{"formula": "Na₃KSiO₄", "sg": "Fmm2", "xc": "ML-DFT-r2SCAN", "static dielectric constant ε0": 7.0}
{"formula": "BeTi2O5", "sg": "Cmcm", "xc": "ML-DFT-r2SCAN", "static dielectric constant ε0": 21.6}
{"formula": "TiPbO₄", "sg": "Cmm2", "xc": "ML-r²SCAN+rVV10", "static dielectric constant ε0": 47.9}
{"formula": "Na₂CsP₁₁", "sg": "P2₁", "xc": "ML-HSEsol", "static dielectric constant ε0": 8.4}
{"formula": "SnGaRbCl₃F₃", "sg": "P3", "xc": "ML-DFT-r2SCAN", "static dielectric constant ε0": 12.4}
{"formula": "NbCuO₂", "sg": "R3̄m", "xc": "ML-DFT-r2SCAN", "static dielectric constant ε0": 20.6}
{"formula": "ReMoCaKO₈", "sg": "P2/c", "xc": "ML-DFT-r2SCAN", "static dielectric constant ε0": 8.3}
{"formula": "In2CrWO8", "sg": "Cmmm", "xc": "ML-r²SCAN and HSE06", "static dielectric constant ε0": 36.9}
{"formula": "Cr₈Mg₃CaO₂₈", "sg": "P2₁", "xc": "ML-DFT-r2SCAN", "static dielectric constant ε0": 6.38}
{"formula": "HoLaS₃", "sg": "P2₁/m", "xc": "ML-DFT-r2SCAN", "static dielectric constant ε0": 18.5}
{"formula": "W₄Gd₂O₁₅", "sg": "P2₁/c", "xc": "ML-r²SCAN+U+rVV10, with HSE06's ε∞", "static dielectric constant ε0": 7.8}
{"formula": "AgK₂SbS₃", "sg": "P2₁3", "xc": "ML-r²SCAN and r²SCAN+rVV10", "static dielectric constant ε0": 8.7}
{"formula": "Sr₉GePb₃Se₄S₁₀", "sg": "Pm3̄m", "xc": "ML-r²SCANh", "static dielectric constant ε0": 35.4}
{"formula": "GaBO₃", "sg": "R3̄c", "xc": "ML-r²SCAN+U", "static dielectric constant ε0": 10.1}
{"formula": "Ge₆SiO₈", "sg": "F4̄3m", "xc": "ML-DFT-r2SCAN", "static dielectric constant ε0": 9.8}
{"formula": "InCr3TiSe8", "sg": "R3m", "xc": "ML-r²SCAN and PBEsol+U", "static dielectric constant ε0": 17.7}